A fitted model's guesses for real and hypothetical materials

| Formula | Method | Remark | Schottky barrier Φ_n [eV] |
|---|---|---|---|
| AlGaN2(0001) with an Ir2Si overlayer | ML-r2SCAN with HSE06 band edges | this method failed a lab check | 2.06 |
| Ag3Sn on GaN(0001) | ML-r2SCAN with HSE06 band edges | this method failed a lab check | 0.79 |
| GaAs(110) with a VB2 overlayer | ML-r2SCAN with HSE06 band edges | this method failed a lab check | 0.46 |
| InAs(001) with a PdTe overlayer | ML-r2SCAN with HSE06 band edges | this method failed a lab check | -0.27 |
| LaIr2 on Si(111), with segregated P | ML-r2SCAN with HSE06 band edges | this method failed a lab check | 0.51 |
| AlGaN2(000-1) with a La3S4 overlayer | ML-r2SCAN with HSE06 band edges | this method failed a lab check | 2.05 |
| AlGaN2(000-1) with an Y3Ge5 overlayer | ML-r2SCAN with HSE06 band edges | this method failed a lab check | 1.80 |
| ZrOs on ZnO(000-1) | ML-r2SCAN with HSE06 band edges | this method failed a lab check | 0.24 |
| Ga2AsP(001) with a MoNi3 overlayer | ML-r2SCAN with HSE06 band edges | this method failed a lab check | 1.13 |
| α-Ga2O3(0001) with a Nb3Au2 overlayer | ML-r2SCAN with HSE06 band edges | this method failed a lab check | 0.41 |
| GaN(10-10) with a LaZn5 overlayer | ML-r2SCAN with HSE06 band edges | this method failed a lab check | 0.96 |
| VNi2Ga on c-BN(110) | ML-r2SCAN with HSE06 band edges | this method failed a lab check | 2.92 |